Estimates for ideal, clean interfaces

| crystal | theory | remark | result |
|---|---|---|---|
| ZrIr3 (111) (Pm-3m) on ScRh3 (111) (Pm-3m) | estimated r²SCAN+rVV10 | - | work of interfacial separation 5.25 J/m² |
| Ta2Se (001) (P4/nmm) on barium bromide (101) (Pnma) | estimated r²SCAN+rVV10 | this method failed a lab check: work of separation | work of interfacial separation 0.26 J/m² |
| yttrium sesquicarbide (100) (I-43d) on manganese aluminum (001) (P4/mmm) | estimated r²SCAN+rVV10 | - | work of interfacial separation 2.63 J/m² |
| TiIr3 (100) (Pm-3m) on magnesium dititanate (001) (Cmcm) | estimated r²SCAN+rVV10 | this method failed a lab check: work of separation | work of interfacial separation 2.06 J/m² |
| R-3 CaSnF6(01-12) on P63/mmc MoSe2(0001) | estimated r²SCAN+rVV10 | - | work of interfacial separation 0.2 J/m² |
| niobium-germanium (110) (Pm-3n) on PbTi3O7 (100) (P21/m) | estimated r²SCAN+rVV10 | this method failed a lab check: work of separation | work of interfacial separation 2.23 J/m² |
| Pt3Si (11-1) (C2/m) on NaRhO2 (0001) (R-3m) | estimated r²SCAN+rVV10 | this method failed a lab check: work of separation | work of interfacial separation 1.22 J/m² |
| ScNiSb (110) (F-43m) on BaAgP (10-10) (P63/mmc) | estimated r²SCAN+rVV10 | - | work of interfacial separation 1.18 J/m² |
| titanium nickel tin (110) (F-43m) on Cu2HgSiTe4 (110) (I-42m) | estimated r²SCAN+rVV10 | - | work of interfacial separation 2.02 J/m² |
| nickel germanide (001) (Pnma) on zirconium (0001) (P63/mmc) | estimated r²SCAN+rVV10 | - | work of interfacial separation 4.17 J/m² |
| gallium fluoride (01-12) (R-3c) on aluminum nitride (11-20) (P63mc) | estimated r²SCAN+rVV10 | - | work of interfacial separation 2.37 J/m² |
| YZn (111) (Pm-3m) on antimony (01-15) (R-3m) | estimated r²SCAN+rVV10 | - | work of interfacial separation 2.6 J/m² |
| VNi3 (112) (I4/mmm) on SrMg2As2 (0001) (P-3m1) | estimated r²SCAN+rVV10 | this method failed a lab check: work of separation | work of interfacial separation 1.85 J/m² |
| Fm-3m SrSe(100) on P-3m1 CaMg2N2(0001) | estimated r²SCAN+rVV10 | - | work of interfacial separation 0.57 J/m² |
| tungsten disilicide (101) (I4/mmm) on YRh2 (110) (Fd-3m) | estimated r²SCAN+rVV10 | - | work of interfacial separation 4.09 J/m² |
| cesium (110) (Im-3m) on tellurium trioxide (01-12) (R-3c) | estimated r²SCAN+rVV10 | this method failed a lab check: work of separation | work of interfacial separation 2.55 J/m² |
| trichromium silicide (111) (Pm-3n) on Cu3Au (111) (Pm-3m) | estimated r²SCAN+rVV10 | - | work of interfacial separation 3.45 J/m² |
| PtCoO2 (01-12) (R-3m) on Ca3SnO (110) (Pm-3m) | estimated r²SCAN+rVV10 | this method failed a lab check: work of separation | work of interfacial separation 1.59 J/m² |
| Pnma Ni2Ge(100) on Fm-3m Pd(110) | estimated r²SCAN+rVV10 | - | work of interfacial separation 3.92 J/m² |
| P63mc MoN(10-11) on Cmcm NiB(110) | estimated r²SCAN+rVV10 | - | work of interfacial separation 3.75 J/m² |
| Pnnm PtGe2(010) on Pnma SnS(100) | estimated r²SCAN+rVV10 | this method failed a lab check: work of separation | work of interfacial separation 0.64 J/m² |
| copper (110) (Fm-3m) on Hf3Si2 (110) (P4/mbm) | estimated r²SCAN+rVV10 | - | work of interfacial separation 4.11 J/m² |
| silver (111) (Fm-3m) on scandium monoselenide (100) (Fm-3m) | estimated r²SCAN+rVV10 | - | work of interfacial separation 1.06 J/m² |
| arsenic (0001) (R-3m) on lead (110) (Fm-3m) | estimated r²SCAN+rVV10 | - | work of interfacial separation 0.56 J/m² |
| Fm-3m InTe(100) on Im-3m Cs(110) | estimated r²SCAN+rVV10 | - | work of interfacial separation 0.75 J/m² |
| molybdenum disulfide (0001) (P63/mmc) on 4H silicon carbide (0001)B | estimated r²SCAN+rVV10 | - | work of interfacial separation 0.71 J/m² |
| tantalum arsenide (103) (I41md) on rubidium bromide (100) (Fm-3m) | estimated r²SCAN+rVV10 | this method failed a lab check: work of separation | work of interfacial separation 0.31 J/m² |
| Ba3Nb2O8 (01-12) (R-3m) on cobalt chromite (110) (Fd-3m) | estimated r²SCAN+rVV10 | - | work of interfacial separation 1.67 J/m² |
| lithium (100) (Im-3m) on palladium monogermanide (101) (Pnma) | estimated r²SCAN+rVV10 | - | work of interfacial separation 2.1 J/m² |
| gold (111)/orthorhombic perovskite-structured calcium titanate (100) stack | estimated r²SCAN+rVV10 | this method failed a lab check: a work of adhesion's change between two substrates | work of separation (WoS) 0.65 J/m² |
| Fm-3m ScS(100) on I4/m Ba2CaWO6(001) | estimated r²SCAN+rVV10 | this method failed a lab check: work of separation | work of interfacial separation 0.97 J/m² |
| P4/mmm MnPt(110) on C2/c Cu6Sn5(100) | estimated r²SCAN+rVV10 | - | work of interfacial separation 2.48 J/m² |